Properties predicted by machine learning for possibly hypothetical materials (not simulated directly)

When double-layer MoMnTeO6 is calculated with ML-r2SCAN+rVV10 (remark: this method failed a lab check), the interfacial work of separation is 0.541 J/m².